Rough figures, taken from calculations and perturbed at random.

Checked the approximate DFT-r2SCAN free energy of grain boundary segregation for Ta with Co in solid solution (750 K) and got -1.3 eV.
Next is arsenic replacing silicon at site 1 (surrounded by 2 Pt and 2 Si) in atomic plane 1 of sample 2 of an amorphous Pt₀.₅₀Si₀.₅₀ contact on silicon, where approximate HSE06 + spin-orbit coupling puts the segregation energy E_seg from the bulk at -0.74 eV.
Approximate r2SCAN+rVV10 with HSE06 band edges electron barrier from MoSi₂N₄ into BiBrTe for BiBrTe on MoSi2N4: about -0.74 eV.
For reference, the approximate DFT-r2SCAN metastable charge-state transition level (−2/−1) referenced to the VBM for a complex of a substitutional Y impurity at the Zr site and a missing O atom in ordered Hf₀.₅Zr₀.₅O₂ (Pc, monoclinic, long-range-ordered alloy) is about 4.36 eV.
For interstitial hydrogen at the interface of germanium grown on (111)-oriented silicon (areal density 1.95 × 10¹⁴ cm⁻²), the approximate DFT-r2SCAN transfer energy from bulk Si to bulk Ge is -0.04 eV.
If approximate DFT-HSE06 is used for Crᵢ diffusion in zincblende BN (charge state 0) (remark: At the highest saddle the closed shell isn't the lowest electronic state), the resulting three-dimensional migration energy is about 3.6 eV.
